Machine-learning estimates, not calculations

Compound & Method & Remark & Result \\
\hline
TaMoN(001) (P4/nmm) covered by Hf₃AlN(001) (Cmcm) & ML-predicted r²SCAN+rVV10 & - & work of separation per unit area 2.68 J/m2 \\
Pt(111) (Fm-3m) covered by Fe₄N(111) (Pm-3m) & ML-predicted r²SCAN+rVV10 & - & work of separation per unit area 5.68 J/m2 \\
Pm-3m TbHg(100) on P4/nmm LaCuOS(001) & ML-predicted r²SCAN+rVV10 & this method failed a lab check: work of separation & work of separation per unit area 2.63 J/m2 \\
SrCl₂(110) (Fm-3m) covered by Fe₃Al₂Si₄(010) (Cmcm) & ML-predicted r²SCAN+rVV10 & this method failed a lab check: work of separation & work of separation per unit area 0.7 J/m2 \\
CaHCl(001) (P4/nmm) covered by ZnAl₂Se₄(100) (I-4) & ML-predicted r²SCAN+rVV10 & - & work of separation per unit area 0.21 J/m2 \\
LaH₂(111) (Fm-3m) covered by Sr₃SnO(100) (Pm-3m) & ML-predicted r²SCAN+rVV10 & - & work of separation per unit area 1.26 J/m2 \\
LaOS(110) (Cmce) covered by Cu(100) (Fm-3m) & ML-predicted r²SCAN+rVV10 & this method failed a lab check: work of separation & work of separation per unit area 1.1 J/m2 \\
Fd-3m Bi2Ir2O7(110) on P-3m1 MgI2(0001) & ML-predicted r²SCAN+rVV10 & this method failed a lab check: work of separation & work of separation per unit area 0.4 J/m2 \\
GaAs(111)B (F-43m) covered by CoAl(111) (Pm-3m) & ML-predicted r²SCAN+rVV10 & this method failed a lab check: work of separation & work of separation per unit area 3.46 J/m2 \\
LaCuOSe(100) (P4/nmm) covered by Gd₂BiO₂(103) (I4/mmm) & ML-predicted r²SCAN+rVV10 & this method failed a lab check: work of separation & work of separation per unit area 1.24 J/m2 \\
Rb₂TeCl₆(100) (Fm-3m) covered by HfSi(210) (Pnma) & ML-predicted r²SCAN+rVV10 & this method failed a lab check: work of separation & work of separation per unit area 0.44 J/m2 \\
SrCN₂(01-12) (R-3m) covered by NbN(10-11) (P-6m2) & ML-predicted r²SCAN+rVV10 & this method failed a lab check: work of separation & work of separation per unit area 1.6 J/m2 \\
Rb₂TeCl₆(100) (Fm-3m) covered by Mg(10-10) (P6₃/mmc) & ML-predicted r²SCAN+rVV10 & this method failed a lab check: work of separation & work of separation per unit area 0.3 J/m2 \\
Pnma ZrGe(001) on Pm-3m ScPd3(110) & ML-predicted r²SCAN+rVV10 & - & work of separation per unit area 2.92 J/m2 \\
NbRh₃(111) (Pm-3m) covered by Ru(0001) (P6₃/mmc) & ML-predicted r²SCAN+rVV10 & - & work of separation per unit area 5.78 J/m2 \\
I41/a CaZnF4(112) on P-6m2 GaSe(0001) & ML-predicted r²SCAN+rVV10 & - & work of separation per unit area 0.34 J/m2 \\
Hf₃Si₂(100) (P4/mbm) covered by Pb(110) (Fm-3m) & ML-predicted r²SCAN+rVV10 & - & work of separation per unit area 2.12 J/m2 \\
NdPdBi(100) (F-43m) covered by AlN(10-10) (P6₃mc) & ML-predicted r²SCAN+rVV10 & - & work of separation per unit area 1.63 J/m2 \\
BeSe(100) (F-43m) covered by Ti₅Te₄(110) (I4/m) & ML-predicted r²SCAN+rVV10 & this method failed a lab check: work of separation & work of separation per unit area 0.57 J/m2 \\
Pnma MoO3(100) on P6/mmm Li3N(11-20) & ML-predicted r²SCAN+rVV10 & - & work of separation per unit area 1.66 J/m2 \\
Co(100) (Fm-3m) covered by YSi₂(001) (I4₁/amd) & ML-predicted r²SCAN+rVV10 & - & work of separation per unit area 3.84 J/m2 \\
Ru₄Si₃(001) (Pnma) covered by Pd₇Se₂(001) (P2₁/c) & ML-predicted r²SCAN+rVV10 & - & work of separation per unit area 3.02 J/m2 \\
CsN₃(110) (I4/mcm) covered by La₂O₂S(0001) (P-3m1) & ML-predicted r²SCAN+rVV10 & - & work of separation per unit area 0.18 J/m2 \\
Pd(110) (Fm-3m) covered by NiS(11-20) (R3m) & ML-predicted r²SCAN+rVV10 & - & work of separation per unit area 2.3 J/m2 \\
ZnS(0001)A (P6₃mc) covered by Si(111) (Fd-3m) & ML-predicted r²SCAN+rVV10 & - & work of separation per unit area 1.53 J/m2 \\
Gd₂BiO₂(001) (I4/mmm) covered by Pt(111) (Fm-3m) & ML-predicted r²SCAN+rVV10 & - & work of separation per unit area 3.92 J/m2 \\
GaF₃(10-14) (R-3c) covered by GeO₂(10-11) (P3₁21) & ML-predicted r²SCAN+rVV10 & - & work of separation per unit area 1.48 J/m2 \\
K₂PdCl₄(001) (P4/mmm) covered by NbP(001) (I4₁md) & ML-predicted r²SCAN+rVV10 & this method failed a lab check: work of separation & work of separation per unit area 2.22 J/m2 \\
Fd-3m TiW(110) [bcc (110)] on C2 Ni5Ge3(110) & ML-predicted r²SCAN+rVV10 & - & work of separation per unit area 4.08 J/m2 \\
R-3m Bi3Se4(0001) on Pm-3m VRh3(100) & ML-predicted r²SCAN+rVV10 & - & work of separation per unit area 2.94 J/m2 \\
Tb(0001) (P6₃/mmc) covered by V₃B₄(001) (Immm) & ML-predicted r²SCAN+rVV10 & - & work of separation per unit area 3.6 J/m2 \\
Pt(001) on RuB2(110) (ruthenium diboride structure) & ML-predicted r²SCAN+rVV10 & this method has passed no lab check, and failed one on pairs that react & interface separation energy 4.7 J/m2 \\